{"formula": "SrNd2ZnO5", "sg": "I4/mcm", "xc": "ML-r2SCAN", "effective mass of holes in the a–b plane [mₑ]": 1.50}
{"formula": "NdSeF", "sg": "No. 129", "xc": "ML-r2SCAN", "effective mass of holes in the a–b plane [mₑ]": 0.41}
{"formula": "Sc6US12", "sg": "No. 148", "xc": "ML-r2SCAN+rVV10", "effective mass of holes in the a–b plane [mₑ]": 1.59}
{"formula": "WSeS", "sg": "P-3m1", "xc": "ML-r2SCAN+rVV10", "effective mass of holes in the a–b plane [mₑ]": 0.75}